Properties predicted by machine learning for possibly hypothetical materials (not first-principles results)

Q: What does ML-r²SCAN+rVV10 with HSE06 band edges give for the Ag(001)–monazite-structured LaPO₄(001) interface?
A: The electron Schottky barrier is 3.07 eV.

Q: What does ML-r²SCAN+rVV10 with HSE06 band edges give for the Sc(0001)–SnO2-terminated cubic perovskite-structured BaSnO₃(001) interface?
A: The electron Schottky barrier is -0.74 eV.

Task: estimate the ML-r²SCAN+rVV10 with HSE06 band edges result for the Os(0001)–B-type pentoxide-structured Ta₂O₅(111) interface.
Answer: electron Schottky barrier 1.37 eV

Task: estimate the ML-r²SCAN+rVV10 with HSE06 band edges result for the Ir(001)–bismite-structured Bi₂O₃(010) interface.
Answer: electron Schottky barrier 1.52 eV

Task: estimate the ML-r²SCAN+rVV10 with HSE06 band edges result for Pt3Sn(111) on LaScO3(001) (orthorhombic perovskite structure).
Answer: electron Schottky barrier 3.07 eV

Task: estimate the ML-r²SCAN+rVV10 with HSE06 band edges result for the AgMg(110)–SiO₂(110) (rutile type) interface.
Answer: electron Schottky barrier 2.91 eV

Task: estimate the ML-r²SCAN+rVV10 with HSE06 band edges result for Al(001) on KTaO3(110) (cubic perovskite structure).
Answer: electron Schottky barrier -0.55 eV

Q: What does ML-r²SCAN+rVV10 with HSE06 band edges give for the Pt₃Sn(111)–fluorite-structured BaF₂(111) interface?
A: The electron Schottky barrier is 4.02 eV.